MnMgAs$_{2}$O$_{7}$ (P$\bar{1}$); ML-r2SCAN+U; hole mass: 21.5 m0
Be$_{4}$MgS$_{5}$(001) surface (I$\bar{4}$m2); ML-DFT-r2SCAN; surface energy γ: 0.87 J m-2